# ML estimates for possibly hypothetical materials (not first-principles results)

We ran ML-r2SCAN+rVV10 with HSE06 band edges on the monoclinic Y₂SiO₅(201̄)/cubic CaF₂(111) heterointerface and found that its ΔEv (Y₂SiO₅ relative to CaF₂) is 2.55 eV.
When V and Fe on each other's sites in FeVSi (P4/nmm) (charge: 0) is calculated with ML-r²SCAN, the E_f (close antisite pair) is 0.61 eV.
We ran ML-r2SCAN+rVV10 with HSE06 band edges on a film of hexagonal ScB₂(112̄0) on monoclinic HfO₂(101̄) (remark: this method failed a lab check) and found that its Ec − EF at the interface is 1.52 eV.
We ran ML-r²SCAN on the CuCoSi (001) surface (P4/nmm, tetragonal) and found that its work function φ is 4.50 eV.
When the interface of Si₁₋ₓGeₓ (x = 0.90625) with In₀.₁₂₅Al₀.₀₆₂₅Ga₀.₈₁₂₅As₀.₅Sb₀.₅, strained to In₀.₁₈₇₅Ga₀.₈₁₂₅P (001) is calculated with ML-HSE06 + spin-orbit coupling (remark: this method failed a lab check), the ΔEv (Si₀.₀₉₃₇₅Ge₀.₉₀₆₂₅ relative to In₀.₁₂₅Al₀.₀₆₂₅Ga₀.₈₁₂₅As₀.₅Sb₀.₅) is -0.14 eV.
When BaO(001) with a Sn(100) overlayer is calculated with ML-r2SCAN+rVV10 with HSE06 band edges, the Ec − EF at the interface is 0.98 eV.
When the Al₂CS (102) surface (I4̄2d, tetragonal) is calculated with ML-r2SCAN+rVV10, the surface energy per unit area is 1.80 J/m2.
When the Sn₃PoS₈ (0001) surface (R3̄m, rhombohedral) is calculated with ML-r2SCAN+rVV10, the surface energy per unit area is 0.14 J/m2.
We ran ML-r2SCAN+rVV10 on monolayer α-In2Se3 (tetrahedral In down) on 1T-TaSe2 and found that its rigid work of separation is 0.25 J/m2.
We ran ML-r²SCAN on NiBe2O3 (I-4m2) (temperature: 300) and found that its average lattice thermal conductivity κL at 300 K without isotope scattering (Boltzmann transport equation, r2SCAN) is 85 W/m·K.
We ran ML-r2SCAN+rVV10 with HSE06 band edges on a film of CsCl-type NdZn(100) on trigonal Nd₂O₂Se(011̄1) (remark: this method failed a lab check; 4f levels left out) and found that its Ec − EF at the interface is 0.60 eV.
We ran ML-r2SCAN+rVV10 with HSE06 band edges on the tetragonal GeO₂(100)/cubic Cu₃TaSe₄(110) heterointerface and found that its ΔEv (GeO₂ relative to Cu₃TaSe₄) is -3.23 eV.
We ran ML-r2SCAN+rVV10 on neutral V_Al in Y₃AlN (Pm3̄m, cubic) (Al-rich limit) and found that its formation enthalpy is 3.80 eV.
When the amorphous SiO₂/HfO₂ interface modified by a layer of thallium oxide is calculated with ML-r²SCAN (remark: a learned potential made the glass; this method failed a lab check; the HfO2 is largely crystalline), the ΔVT is -1.157 V.
When the interface between amorphous Hf₀.₉Si₀.₁O₁.₄₅N₀.₃₆ and InGaAs₂ is calculated with ML-r2SCAN with hybrid band edges, after melting in r2SCAN (remark: this method failed a lab check), the conduction band offset (Hf₀.₉Si₀.₁O₁.₄₅N₀.₃₆ relative to InGaAs₂) is 2.55 eV.
We ran ML-r²SCAN on C₁₆H₂₄CoKO₁₀ (R3, rhombohedral) and found that its bulk modulus B0 is 12.0 GPa.
When Zn_Mg in Mg₂HfO₄ (C2/m, monoclinic) (growth conditions giving the lowest defect formation energy) is calculated with ML-r2SCAN with HSE06 band edges (remark: further charges may be stable), the energy of defect formation with the Fermi level at the gap centre is 0.16 eV.
We ran ML-r²SCAN on Re2P on InGaAs2(001) and found that its interfacial energy σ is 1.46 J/m2.
We ran ML-HSE06 + spin-orbit coupling on the interface of InₓAl₁₋ₓP (x = 0.6875) with InₓGa₁₋ₓP (x = 0.6875), strained to In₀.₃₁₂₅Ga₀.₆₈₇₅P (001) (remark: this method failed a lab check) and found that its ΔEv (In₀.₆₈₇₅Al₀.₃₁₂₅P relative to In₀.₆₈₇₅Ga₀.₃₁₂₅P) is -0.15 eV.
When Ba₂CdUO₆ (Fm3̄m, cubic) (temperature: 300) is calculated with ML-r²SCAN, the average lattice thermal conductivity κL at 300 K without isotope scattering (Boltzmann transport equation, r2SCAN) is 2.41 W/m·K.
When Zr₁₀Sn₃Ge₂O₃₀ (Imm2, orthorhombic) is calculated with ML-r2SCAN+U, the predicted E_gap is 3.74 eV.
When amorphous B78Ca22 oxide is calculated with ML-r2SCAN with HSE06's shift (remark: a learned potential made the glass; this method failed a lab check), the predicted Tauc gap is 7.09 eV.
We ran ML-r²SCAN on BaZnGe (P6̄m2, hexagonal) and found that its bulk modulus B0 is 46.2 GPa.
When hexagonal Ti(101̄1)/MgIn₂O₄(100) [Fd3̄m], coincidence cell 3 is calculated with ML-r2SCAN+rVV10 (remark: this method failed a lab check), the work of separation per unit area is 4.92 J/m2.